Machine-learning estimates, not calculations

[estimated HSE06 hybrid DFT] GaAs (gallium arsenide), niobium–rhenium complex (Nb_Ga–Re_Ga) (remark: shallow levels aren't counted): charge-state transition level (0/+) under the CBM = 0.63 eV
[ML-estimated HSE06 hybrid DFT] beta-Ga2O3 in C2/m, carbon–germanium complex (C_O–Ge_Ga) (remark: shallow levels aren't counted): charge-state transition level (0/+) under the CBM = 1.04 eV
[ML-predicted HSE06 hybrid DFT] HfZrO4 in Pc, Ge on Zr's site next to Ta on Hf's site, an ordered alloy (remark: shallow levels aren't counted): charge-state transition level (-/+) under the CBM = 1.53 eV
[ML-estimated HSE06 hybrid DFT] wurtzite GaN in P63mc, Be on Ga's site next to Ga on N's site (remark: shallow levels aren't counted): charge-state transition level (+/3+) under the CBM = 1.81 eV
[ML-estimated HSE06 hybrid DFT] rutile SnO2, carbon–vacancy complex (C_Sn–Vac_O) (remark: shallow levels aren't counted): charge-state transition level (+/2+) under the CBM = 0.15 eV
[ML-HSE06 hybrid DFT] InGaZnO4 (indium gallium zinc oxide) in P2/m, sodium–oxygen complex (Na_In–O_i), alloy in an ordered configuration (remark: shallow levels aren't counted): charge-state transition level (2-/-) under the CBM = 1.14 eV
[ML-HSE06 hybrid DFT] o-HfO2 in Pca2_1, nitrogen–vacancy complex (N_O–Vac_Hf) (remark: shallow levels aren't counted): charge-state transition level (5-/3-) under the CBM = 3 eV
[ML-estimated HSE06 hybrid DFT] Si2N2O in Cmc21, F on O's site next to Na on Si's site (remark: shallow levels aren't counted): charge-state transition level (2-/-) under the CBM = 4.28 eV
[ML-HSE06 hybrid DFT] AlN (aluminum nitride), magnesium–manganese complex (Mg_Al–Mn_Al) (remark: shallow levels aren't counted): charge-state transition level (2-/-) under the CBM = 2.58 eV
[ML-estimated HSE06 hybrid DFT] low quartz (SiO2), aluminum–scandium complex (Al_Si–Sc_Si) (remark: shallow levels aren't counted): charge-state transition level (2-/-) under the CBM = 4.49 eV
[ML-predicted HSE06 hybrid DFT] diamond (C), lanthanum–sulfur complex (La_C–S_C) (remark: shallow levels aren't counted): charge-state transition level (+/2+) under the CBM = 4.88 eV
[ML-estimated HSE06 hybrid DFT] monoclinic ZrO2, nitrogen–oxygen complex (N_O–O_i) (remark: shallow levels aren't counted): charge-state transition level (2+/3+) under the CBM = 3.44 eV